Estimates, from a fitted model

Columns: ML-estimated lattice constant c [Å]; ML-estimated Debye temperature [K]; ML-estimated thermal conductivity [W/m·K]; ML-estimated elastic modulus [GPa]; ML-estimated bulk modulus K [GPa]
hexagonal SiBW (P6₃/mmc) | 9.56 580 33.3 450 264
Nb0.17Ti0.83Te2 (P-3m1) | 8.69 190 4.46 52 32.1
Dy2NbO2 (I4/mmm) | 11.44 330 13.5 182 136
hexagonal CaCuTe₀.₀₂Sb₀.₉₈ (P6₃/mmc) | 8.56 300 3.35 88 56
SrZrInC (P63/mmc) | 16.05 320 16.4 122 81
trigonal PdAg₂P₂ (P-3m1) | 7.00 220 13.5 77 92
trigonal strontium magnesium tantalate (Sr₃MgTa₂O₉) (P-3m1) | 6.86 450 3.01 220 147
hexagonal EuK₃Si₂O₇ (P6₃/mcm) | 9.95 380 2.77 90 70
AuCl0.08F0.92O (R-3) | 9.42 200 2.99 55 60
tetragonal Nb₈K₄GeAs₄O₃₄ (P-4m2) | 7.97 390 2.07 98 64
tetragonal CaCo₁.₈₆As₁.₈N₀.₂ (I4/mmm) | 11.58 280 14.0 121 76
rhombohedral Cd₂Li₂BaGe₂ (R-3m) | 19.85 240 4.13 61 41.0
rhombohedral AuK₃S₂ (R-3c) | 13.48 170 1.24 22.4 20.0
Y0.99La0.01As0.994P0.006O4 (I41/a) | 11.54 530 7.7 186 160
tetragonal SnBrF (P4/nmm) | 7.75 150 0.86 26.7 24.4
hexagonal BeKAs (P6₃/mmc) | 8.98 360 10.8 73 39.0
tetragonal ZnSrSi₄O₁₀ (P4/ncc) | 13.08 470 2.04 96 86
hexagonal NaCd₃Zr₃F₂₀ (P6₃/m) | 10.45 280 1.34 48.1 36.0
tetragonal Hf₂Ba₃S₇ (P4₂/mnm) | 17.81 270 0.96 82 68
tetragonal DyTaSi (P4/nmm) | 9.14 280 10.4 152 113
tetragonal H₆K₂N₃Rb (P4₂/m) | 7.87 280 1.73 27.4 17.9
tetragonal B₂PdYb₂ (I4/mmm) | 7.57 260 8.3 119 109
tetragonal Ti₂BaP₂O (P4/mmm) | 9.67 330 3.55 121 77
hexagonal Rh₃PrSi₂ (P6/mmm) | 4.201 440 28.1 245 176
La3AgSnS7 (P63) | 6.02 260 0.90 75 58
tetragonal LuSb₂BrO₄ (P4/mmm) | 8.62 300 1.84 98 76
tetragonal ZnAsPd₅ (P4/mmm) | 7.03 290 42.3 156 150
hexagonal V₀.₉₃Ta₀.₀₇Se₂ (P6₃/mmc) | 10.74 210 2.75 48.6 46.2
Ba3NiPd2O9 (P63/mmc) | 6.67 290 2.55 82 88
trigonal K₃LiMo₂O₈ (P-3m1) | 8.21 280 1.70 35.7 28.7
rhombohedral Y₂Fe₁₇N₂.₉₄₅O₀.₁₅₅ (R-3m) | 9.93 400 7.0 186 146
Sm2Mn3Cu9Ge7 (P-6) | 4.873 330 7.8 142 108